Machine-learning estimates, not calculations

When Nb2C(01−12) (anti-CdI2 type) covered by Au(111) is calculated with ML-predicted r2SCAN+rVV10 (remark: this method has passed no lab check, and failed one on pairs that react), the work of separation is 3.27 J/m².
We ran ML-predicted r2SCAN+rVV10 on a Mo(111)/Ag2BaSnS4(010) stack (remark: this method failed a lab check: work of separation) and found that its work of separation is 2.39 J/m².
When a TmAu(110)/W5Si3(110) stack is calculated with ML-predicted r2SCAN+rVV10, the work of separation is 3.2 J/m².
We ran ML-predicted r2SCAN+rVV10 on a cubic BN(110)/CsAuCl3(001) stack and found that its work of separation is 0.22 J/m².
When a Pb(110)/NbB2(11-20) stack is calculated with ML-predicted r2SCAN+rVV10, the work of separation is 1.65 J/m².
We ran ML-predicted r2SCAN+rVV10 on a Sb2Se3(100)/SrTiO3(100) stack and found that its work of separation is 0.4 J/m².
We ran ML-predicted r2SCAN+rVV10 on a Pt(111)/TaNi2(112) stack and found that its work of separation is 5.5 J/m².
We ran ML-predicted r2SCAN+rVV10 on a CuSbS2(001)/RbDyO2(10-11) stack and found that its work of separation is 0.47 J/m².
When a RhSi(100)/MgAu(110) stack is calculated with ML-predicted r2SCAN+rVV10, the work of separation is 2.2 J/m².
We ran ML-predicted r2SCAN+rVV10 on a TbZn(100)/cubic ZnS(100) stack (remark: this method failed a lab check: work of separation) and found that its work of separation is 2.81 J/m².
When F-43m TbNiSb(100) on P4/nmm BaHBr(001) is calculated with ML-predicted r2SCAN+rVV10, the work of separation is 0.84 J/m².
When a LiPd(0001)/Bi2Te3(0001) stack is calculated with ML-predicted r2SCAN+rVV10 (remark: this method failed a lab check: work of separation), the work of separation is 1.31 J/m².